compound & symmetry & theory & electron eff. mass (ab plane) [m_0] \\
\hline
Ba2AtIF2 & P4mm & ML-r²SCAN+rVV10 & 0.44 \\
Cu3Zn(OH)6Cl2 & P-3m1 & ML-r²SCAN+rVV10 & 11.4 \\
PbBi2Se2S2 & R-3m & ML-r²SCAN+rVV10 & 0.147 \\
SrLaIO6 & P-31c & ML-r2SCAN meta-GGA & 0.74 \\